Properties predicted by machine learning for materials that may not exist (not simulated directly):

Pd2P3S (Pbcn) / ML-r2SCAN and r2SCAN+rVV10 / electronic permittivity: 15
amorphous Si–Sb–Te (22 at.% Si, 28 at.% Sb and 50 at.% Te) / ML-DFT-HSE06 (remark: a learned potential made the glass) / predicted gap without tail states: 1.5 eV
amorphous As42Si14Se44 / ML-r2SCAN+rVV10 (remark: a learned potential made the glass) / density: 4.0 g/cm³
Ba2LaPaO6 (Fm-3m), (100) surface, from the bulk band edges / ML-DFT-r2SCAN / ionization potential: 4.1 eV
amorphous Ta22.9Si5.4Al1.5O70.2 / ML-DFT-r2SCAN (remark: a learned potential made the glass) / static dielectric constant: 14
Hf3Sn2 (P4/mbm) / ML-DFT-r2SCAN / predicted band gap: 0.0 eV
RuCu3Au4 (P4/mmm) / ML-DFT-r2SCAN / predicted band gap: 0.0 eV
Ag4CdSi2S7 (Cc), point defect Li_Cd / ML-r2SCAN with HSE06 band edges (remark: further charges may be stable) / transition level above valence band (0/-1): 0.2 eV